Surrogate-model predictions

| Formula | Theory | Work of separation [J/m²] |
|---|---|---|
| P-6m2 WC(10-10) on P63/mmc AuSn(10-10) | surrogate r2SCAN+rVV10 | 1.64 |
| film of SrAg5(0001) on CuAu3(111) | surrogate r2SCAN+rVV10 | 2.31 |